Neural-network predictions (not first-principles results):

At the ML-r2SCAN level, a (110)-oriented L21 Ni$_2$ZnGe surface shows a ΔE_CO* (r2SCAN) of -1.36 eV.

At the ML-RPBE level, a (10-10) slab of indium tungsten nitride (InW$_2$N$_3$) (P-6m2, #187) shows a ΔE$_{ads}$(OH) at the RPBE level of -1.03 eV.

According to an ML model of the study of adsorption in HSE06+D4 (starting from r2SCAN's structures), a (100)-oriented ordered Hf$_4$CoSi$_{0.25}$Ge$_{0.75}$ surface (I422, #97) has an adsorption energy of chlorine from HSE06 with the D4 dispersion correction of -3.20 eV.

According to an ML model of the study of adsorption in HSE06 (starting from r2SCAN's structures), a (101) slab of manganese aluminum iridium carbide (Mn$_7$Al$_8$IrC$_{12}$) (F222, #22) has an adsorption energy E$_{ads}$ of H at the HSE06 level of -0.97 eV.